# Approximate values from a learned model for known or invented materials (not calculations)

formula; symmetry; method; result
SbS₂₄H₃; R3m; ML-r2SCAN+rVV10; estimated aV (lowest direct gap) 1.53 eV
BaBiMn₃AlO₇; P1̄; ML-r2SCAN+U; lateral contraction ratio ν 0.341
Nb₃La₃Ta₂; R32; ML-r2SCAN; imaginary part of the dielectric constant due to interband transitions at 0.5 eV 108
Rb₂SrMo₂O₈; R3̄m; ML-r2SCAN; average acoustic velocity 2.21 km s⁻¹